Approximate values: calculated results with some random noise added.

Method: approximate r²SCAN+rVV10 with HSE06 band edges; property: valence-band edge of phosphorene above that of MoTeS; structure: a MoTeS/phosphorene van der Waals heterostructure (remark: this method failed a lab check: barrier for holes); value: 0.8 eV.
If approximate r²SCAN+rVV10 with HSE06 band edges is used for a molybdenum diselenide/gallium(II) sulfide van der Waals heterostructure (remark: this method failed a lab check: barrier for holes), the resulting valence-band edge of GaS above that of MoSe2 is -0.94 eV.
The short answer is that the approximate r²SCAN+rVV10 with HSE06 band edges valence-band edge of Mo0.5W0.5S2 above that of WSSe for WSSe on Mo0.5W0.5S2 (remark: this method failed a lab check: barrier for holes) is about -1.32 eV.
Applied to a molybdenum diselenide/hafnium nitride chloride van der Waals heterostructure (remark: this method failed a lab check: barrier for holes), approximate r²SCAN+rVV10 with HSE06 band edges gives the valence-band edge of HfNCl above that of MoSe2 as -1.68 eV.
The approximate r²SCAN+rVV10 with HSE06 band edges prediction for the valence-band edge of HfNCl above that of BiClTe of a BiClTe/hafnium nitride chloride van der Waals heterostructure (remark: this method failed a lab check: barrier for holes) is -1.4 eV.
The approximate r²SCAN+rVV10 with HSE06 band edges valence-band edge of Sb2Te3 above that of WS2 for a tungsten disulfide/antimony telluride van der Waals heterostructure (remark: this method failed a lab check: barrier for holes) is 0.71 eV.
The valence-band edge of In2Se3-oct above that of BiClTe that approximate r²SCAN+rVV10 with HSE06 band edges assigns to BiClTe on In2Se3-oct (remark: this method failed a lab check: barrier for holes) is about -0.5 eV.
Property: valence-band edge of PtSeTe above that of ZrSeS; system: a ZrSeS/PtSeTe van der Waals heterostructure (remark: unreliable, as it has next to no gap; this method failed a lab check: barrier for holes); approximate r²SCAN+rVV10 with HSE06 band edges value: about 1.57 eV.
Going by approximate r²SCAN+rVV10 with HSE06 band edges, the valence-band edge of PtSSe above that of Mo0.25W0.75S2 for a W0.75Mo0.25S2/PtSSe van der Waals heterostructure (remark: this method failed a lab check: barrier for holes) should be about -0.45 eV.
For the valence-band edge of WTeS above that of HfNI of HfNI on WTeS (remark: this method failed a lab check: barrier for holes), approximate r²SCAN+rVV10 with HSE06 band edges yields about -0.89 eV.
Within approximate r²SCAN+rVV10 with HSE06 band edges, the valence-band edge of PdS2 above that of MoTeS for a MoTeS/palladium disulfide van der Waals heterostructure (remark: this method failed a lab check: barrier for holes) comes to -0.03 eV.
[approximate r²SCAN+rVV10 with HSE06 band edges] The valence-band edge of MoTe2 above that of MgAl2S4 for a magnesium thioaluminate/molybdenum ditelluride van der Waals heterostructure (remark: this method failed a lab check: barrier for holes) is 1.2 eV.
System: HfSeS on Mo0.5W0.5Se2 (remark: this method failed a lab check: barrier for holes); functional: approximate r²SCAN+rVV10 with HSE06 band edges; valence-band edge of Mo0.5W0.5Se2 above that of HfSeS: 1.4 eV.
Using approximate r²SCAN+rVV10 with HSE06 band edges, we find that the valence-band edge of In2Se3-oct above that of Bi2Se3 for a bismuth selenide/In2Se3-oct van der Waals heterostructure (remark: this method failed a lab check: barrier for holes) is about -0.35 eV.
